Surrogate-model predictions

Q: What does estimated HSE06 give for C on O's site next to interstitial O in alpha-Al2O3 (remark: shallow levels aren't counted)?
A: The transition level above valence band (-2/-4) is 5.59 eV.

Task: estimate the ML-estimated HSE06 result for B on Zn's site next to N on O's site in InGaZnO4 (P2/m) (an ordered alloy) (remark: shallow levels aren't counted).
Answer: location of ε(+6/+5) above the valence band edge 0.4 eV

Q: What does ML-predicted r2SCAN give for diffusing Ga interstitials with charge -1 in ZrO2 (P42/nmc) (tetragonal)?
A: The migration barrier is 1.19 eV.

Task: estimate the ML-HSE06 result for Al on Hf's site next to a vacancy of Hf in o-HfO2 (Pca21).
Answer: binding energy when E_F lies at the conduction band's bottom -0.02 eV

Q: What does ML-HSE06 give for a boron-for-indium substitution next to interstitial vanadium in InP (remark: shallow levels aren't counted)?
A: The charge-state transition level (+2/+3) referenced to the VBM is 0.5 eV.

Task: estimate the estimated HSE06 result for the Mn_i defect in the first coordination shell of interstitial Si in silicon (remark: shallow levels aren't counted).
Answer: ε(0/-1) referenced to the valence band edge 1.13 eV

Q: What does estimated HSE06 give for Ni on Al's site next to interstitial Be in wurtzite AlN?
A: The binding energy (positive if they attract) (Ni_Al(-1) + Be_i(+2) → Ni_Al–Be_i(+1)) is 1.85 eV.

Q: What does estimated HSE06 give for the nearest-neighbour configuration of Be on the Ge sublattice and one Ga atom in place of a host Ge atom in rutile GeO2?
A: The binding energy of the complex formed via Be_Ge(+1) + Ga_Ge(-1) → Be_Ge–Ga_Ge(0) is 0.79 eV.

Q: What does estimated HSE06 give for a single Sb atom replacing Ge immediately neighbouring a single Au atom replacing Ge in germanium?
A: The binding energy (positive if they attract) (Au_Ge(-1) + Sb_Ge(+1) → Au_Ge–Sb_Ge(0)) is 0.54 eV.

Task: estimate the estimated HSE06 result for Na at a site normally held by Si and As substituting for O side by side in alpha-quartz SiO2.
Answer: association energy for As_O(+2) + Na_Si(+1) → As_O–Na_Si(+3) 8.39 eV

Task: estimate the ML-HSE06 result for As on Si's site next to S on Si's site in 4H-SiC (P63mc) (remark: shallow levels aren't counted).
Answer: +2/+1 level, VBM-referenced 1.68 eV

Task: estimate the surrogate DFT (r2SCAN) result for migration of the vanadium interstitial in β-Ga2O3 (C2/m) (+2 charge state).
Answer: migration barrier 0.85 eV

Task: estimate the surrogate HSE06 result for the Ti_Ga-Mn_i pair in wurtzite GaN.
Answer: pair binding energy (Ti_Ga(+1) + Mn_i(+1) → Ti_Ga–Mn_i(+2)) -0.1 eV

Q: What does ML-estimated HSE06 give for Mo substituting for Zn immediately neighbouring an interstitial Zn atom in wurtzite ZnO (remark: shallow levels aren't counted)?
A: The ε(+4/+3) − E_V is 0.87 eV.

Task: estimate the surrogate HSE06 result for diffusing W interstitials in charge state 0 in hafnon, HfSiO4.
Answer: kinetic barrier to long-range diffusion 1.29 eV

Task: estimate the ML-estimated HSE06 result for the Fe interstitial immediately neighbouring C occupying one La site in hexagonal La2O3 (P-3m1).
Answer: Fermi-level-dependent binding energy at mid-gap 1.05 eV